Estimated by a model fitted to DFT

Yttrium incorporated on the germanium sublattice next to the vanadium interstitial in α-quartz germanium oxide (space group P3121, #152) was studied in estimated HSE06 hybrid DFT, where its association energy for Y(Ge)⁰ + vanadium(i)²⁺ -> (Y(Ge)–vanadium(i))²⁺ (> 0 is attractive) equals 1.13 eV.
Substitutional La on the Ga sublattice paired with La on the Zn site in crystalline InGaZnO4, with Ga and Zn ordered in rows was studied in surrogate HSE06, where its binding energy, neutral complex from neutral partners equals 0.14 eV.
Within ML-predicted HSE06, Be substituting for Hf paired with Cd in place of one Hf atom in m-HfO2 is found to have a binding energy (positive if they attract) (Fermi level at the conduction band's bottom) of -0.45 eV.
Within estimated HSE06, Ga replacing a Si atom beside substitutional As on the N sublattice in Si2N2O (space group Cmc21) is found to have a binding energy when E_F lies at mid-gap of 0.07 eV.
Within ML-estimated HSE06, a Ge_Si substitution next to a Sr_Si substitution in β-Si3N4 is found to have a stabilization energy of the pair in Ge_Si(0) + Sr_Si(-2) → Ge_Si–Sr_Si(-2) of -0.02 eV.
The Ni_Ge-Sb_Ge complex in Ge-I was studied in ML-estimated HSE06, where its neutral binding energy equals 0.81 eV.
An As_Si substitution next to an extra, interstitial Cu atom in diamond cubic Si was studied in ML-HSE06, where its binding energy (positive if they attract) (between neutral defects) equals 0.43 eV.
Within estimated HSE06, the Be_Al substitutional defect and Si substituting for O on neighbouring sites in θ-Al2O3 is found to have an equilibrium binding energy at the conduction band's bottom of -0.73 eV.
Within ML-estimated HSE06, a complex of F in place of one O atom and S on the O site in Hf0.5Zr0.5O2 in hafnia's polar orthorhombic form, with Hf and Zr in alternate (001) planes is found to have an energy lowering upon pairing, F_O(-1) + S_O(-2) → F_O–S_O(-3) of 0.57 eV.
Within ML-estimated HSE06, the Na_Zr-W_Zr pair in monoclinic ZrO2 (space group P21/c) is found to have a binding energy (positive if they attract) (between neutral defects) of 5.53 eV.
The Sn_Si-V_C complex in 4H-SiC was studied in ML-predicted HSE06, where its binding energy (positive if they attract) (Sn_Si(0) + v_C(+1) → Sn_Si–v_C(+1)) equals 1.52 eV.
Within ML-HSE06, Ge on Si's site next to P on Si's site in HfSiO4 (space group I41/amd) is found to have a reaction energy gain for Ge_Si(-2) + P_Si(-3) → Ge_Si–P_Si(-5) of -1.12 eV.
Within estimated HSE06, the S_N-Ta_Al complex in wurtzite AlN (space group P63mc) is found to have an association energy for S_N(+1) + Ta_Al(+1) → S_N–Ta_Al(+2) of -0.36 eV.
Within surrogate HSE06, the nearest-neighbour pair of substitutional Sc on the Ce site and La occupying one Ce site in ceria (CeO2) (space group Fm-3m) is found to have a neutral-state association energy of 1.03 eV.
A nearest-neighbor pair of interstitial Ni and substitutional Al on the C sublattice in C (space group Fd-3m) was studied in ML-HSE06, where its fixed-charge binding energy for Al_C(0) + Ni_i(+1) → Al_C–Ni_i(+1) equals 1.96 eV.
Within estimated HSE06, the Ge_Sn-N_i pair in rutile SnO2 is found to have a E_B (neutral) of 0.33 eV.